| Compound | Symmetry | Case | Method | Remark | Result |
|---|---|---|---|---|---|
| monoclinic Mg$_{16}$Cd$_{7}$SnTe$_{8}$S$_{16}$ | Pm | - | ML-r2SCAN | - | electronic permittivity by r2SCAN 5.06 |
| K5PS | P4/mmm | - | ML-HSE06 | - | estimated band gap 1.22 eV |
| YCu$_{2}$/ZnO(10-10) interface | - | - | ML-r2SCAN with HSE06 band edges | this method failed a lab check | electron barrier -0.30 eV |
| cubic Ba$_{4}$BiSe$_{3}$ | Pm-3m | - | ML-r2SCAN+rVV10 | - | shear modulus 16.9 GPa |
| Si$_{20.4}$B$_{13.3}$Ca$_{7.9}$O$_{37.3}$N$_{21}$ glass | - | - | ML-r2SCAN+rVV10 | a learned potential made the glass | Young's modulus 89 GPa |
| Ge-Se-Si glass (34 at.% Se and 12 at.% Si, balance Ge) | - | - | ML-r2SCAN | a learned potential made the glass | static dielectric constant 17.6 |
| NaTmS$_{2}$(10-11) [R-3m] on FeSe$_{2}$(010) [Pnnm] | - | - | ML-r2SCAN+rVV10 with HSE06 band edges | 4f levels left out | valence offset (film less substrate) -1.19 eV |
| trigonal Mg$_{3}$Cd$_{3}$In$_{2}$O$_{9}$ | P3m1 | - | ML-HSE06 | - | estimated band gap 2.03 eV |
| monoclinic Ba$_{2}$Y$_{2}$Ni$_{4}$Ir$_{3}$ | C2/m | - | ML-r2SCAN | - | phonon-limited resistivity at 300 K 70 μΩ cm |
| HoHfOs4 | P63mc | (10-10) surface | ML-r2SCAN | - | work function 3.59 eV |
| monoclinic KIF$_{4}$ | C2/c | - | ML-r2SCAN+rVV10 | - | hole mass 12.7 m_e |
| (Ba$_{0.56}$Sr$_{0.44}$)O glass | - | - | ML-r2SCAN+rVV10 | a learned potential made the glass | formation energy -2.74 eV/atom |
| rhombohedral La$_{6}$CrO$_{12}$ | R-3 | lanthanum antisite on the chromium site, defect formation energy minimized over growth conditions | ML-r2SCAN with HSE06 band edges | further charges may be stable | formation energy with Fermi level in mid gap 1.81 eV |
| silicon aluminum lanthanum oxide glass (Si$_{0.64}$Al$_{0.23}$La$_{0.13}$O$_{1.82}$) | - | - | ML-HSE06 | a learned potential made the glass | estimated gap with tail states 5.70 eV |
| barium silicon lead hafnium oxide glass (Ba$_{0.41}$Si$_{0.3}$Pb$_{0.17}$Hf$_{0.12}$O$_{1.42}$) | - | - | ML-r2SCAN | a learned potential made the glass | static dielectric constant 13.1 |
| junction between In$_{0.4375}$Ga$_{0.5625}$P and AlAs$_{0.3125}$P$_{0.6875}$ on a (001) AlAs$_{0.625}$Sb$_{0.375}$ substrate | - | - | ML-HSE06 + SOC | this method failed a lab check | hole barrier from the first layer into the second 0.28 eV |
| Cu2Cr3NbS8 | P2221 | (101) surface | ML-r2SCAN | - | surface energy 0.73 J/m2 |
| ZnTe | F-43m | Al on Zn's site, in the growth that favours it most | ML-r2SCAN+rVV10 with HSE06 band edges | further charges may be stable | formation energy with Fermi level in mid gap 0.32 eV |
| Ir(111)/orthorhombic perovskite-structured CaTiO$_{3}$(001) | - | - | ML-r2SCAN+rVV10 with HSE06 band edges | - | electron barrier 0.57 eV |
| monoclinic HfO$_{2}$ | P2$_{1}$/c | substitutional titanium on the hafnium site | ML-r2SCAN | further charges may be stable | transition level above valence band (0/-1) 3.71 eV |
| monolayer TiS3 on TaC(100) | - | - | ML-r2SCAN+rVV10 | - | unrelaxed work of separation 0.99 J/m² |
| tetragonal Zn$_{2}$GeO$_{3}$ | P4/nmm | substitutional nitrogen on the oxygen site | ML-HSE06 | further charges may be stable | transition level above valence band (+1/0) 0.01 eV |
| hexagonal CuZr$_{2}$N$_{3}$ | P-6m2 | (10-11) slab | an ML model of the study of adsorption in HSE06 (starting from r2SCAN+rVV10's structures) | - | adsorption energy of O by HSE06 0.39 eV |
| LaPd5 on Ge(001) | - | - | ML-r2SCAN | - | interface energy -0.54 J/m² |